Machine-learning estimates, not calculations

Task: estimate the ML-predicted r2SCAN+rVV10 result for a film of Sr₂Nb₅O₉(001) [P4/mmm] on V₃S(110) [I4̄2m].
Answer: work of separation 1.98 J/m²

Q: What does ML-predicted r2SCAN+rVV10 give for a film of B₆O(011̄2) [R3̄m] on NaMgF₃(001) [Pnma]?
A: The work of separation is 1.24 J/m².

Q: What does ML-predicted r2SCAN+rVV10 give for a film of Fe₄N(100) [Pm3̄m] on CdCl₂(0001) [R3̄m] (remark: this method failed a lab check: work of separation)?
A: The work of separation is 0.68 J/m².

Task: estimate the ML-predicted r2SCAN+rVV10 result for a film of TiSe(101̄0) [P6₃/mmc] on Zr₉S₂(001) [I4₁/amd].
Answer: work of separation 2.42 J/m²

Task: estimate the ML-predicted r2SCAN+rVV10 result for a film of Ta₄AlC₃(0001) [P6₃/mmc] on Ni₃N(0001) [P6₃22].
Answer: work of separation 5.28 J/m²

Q: What does ML-predicted r2SCAN+rVV10 give for Fd-3m HfW2(100) on P63mc GaN(11-20) (remark: this method failed a lab check: work of separation)?
A: The work of separation is 3.7 J/m².

Q: What does ML-predicted r2SCAN+rVV10 give for Al(001) in contact with CaF₂(111) (remark: this method failed a lab check: a work of adhesion's change between two substrates)?
A: The work of separation is 0.3 J/m².

Q: What does ML-predicted r2SCAN+rVV10 give for a film of TmTl(111) [Pm3̄m] on FeSn(101̄0) [P6/mmm]?
A: The work of separation is 2.47 J/m².

Task: estimate the ML-predicted r2SCAN+rVV10 result for a film of PrPt₂(111) [Fd3̄m] on NbSe₂(0001) [P6₃/mmc].
Answer: work of separation 1.78 J/m²

Task: estimate the ML-predicted r2SCAN+rVV10 result for a film of BeO(112̄0) [P6₃mc] on CaF₂(110) [Fm3̄m].
Answer: work of separation 0.68 J/m²

Q: What does ML-predicted r2SCAN+rVV10 give for a film of Ru₅Si₃(010) [Pbam] on Sr₂PdO₃(001) [Immm] (remark: this method failed a lab check: work of separation)?
A: The work of separation is 1.82 J/m².

Q: What does ML-predicted r2SCAN+rVV10 give for a film of Ir₃Ge₇(100) [Im3̄m] on ZnS(100) [F4̄3m] (remark: this method failed a lab check: work of separation)?
A: The work of separation is 1.07 J/m².

Q: What does ML-predicted r2SCAN+rVV10 give for a film of NiSi₃P₄(100) [I4̄2m] on RbCl(100) [Fm3̄m]?
A: The work of separation is 0.21 J/m².

Task: estimate the ML-predicted r2SCAN+rVV10 result for a film of BiTi₈O₇(010) [Cmmm] on VB(010) [Cmcm].
Answer: work of separation 3.79 J/m²

Task: estimate the ML-predicted r2SCAN+rVV10 result for a film of Ir(111) [Fm3̄m] on Fe₃C(010) [Pnma].
Answer: work of separation 5.82 J/m²

Task: estimate the ML-predicted r2SCAN+rVV10 result for a film of Ti₉Se₂(100) [Pbam] on Fe(110) [Im3̄m].
Answer: work of separation 4.57 J/m²

Task: estimate the ML-predicted r2SCAN+rVV10 result for a film of RbCl(110) [Fm3̄m] on SrO(100) [Fm3̄m].
Answer: work of separation 0.29 J/m²

Q: What does ML-predicted r2SCAN+rVV10 give for P3m1 CuScS2(11-20) on P4/nmm LaCuOS(001)?
A: The work of separation is 1.2 J/m².

Q: What does ML-predicted r2SCAN+rVV10 give for a film of Ru₂Si(001) [Pnma] on CaGa₄O₇(110) [C2/c] (remark: this method failed a lab check: work of separation)?
A: The work of separation is 1.95 J/m².

Q: What does ML-predicted r2SCAN+rVV10 give for a film of WC(101̄0) [P6̄m2] on SrTl(111) [Pm3̄m]?
A: The work of separation is 2.02 J/m².

Q: What does ML-predicted r2SCAN+rVV10 give for a film of V(110) [Im3̄m] on Zr₂Si(211) [I4/mcm]?
A: The work of separation is 3.97 J/m².

Task: estimate the ML-predicted r2SCAN+rVV10 result for a film of Au(111) [Fm3̄m] on TiIr₃(111) [Pm3̄m].
Answer: work of separation 3.37 J/m²

Task: estimate the ML-predicted r2SCAN+rVV10 result for a film of Ag₂O₃(010) [Fdd2] on Cu₂GeS₃(010) [Cc].
Answer: work of separation 2.67 J/m²

Q: What does ML-predicted r2SCAN+rVV10 give for a film of PtSn(101̄1) [P6₃/mmc] on Pt(100) [Fm3̄m]?
A: The work of separation is 3.5 J/m².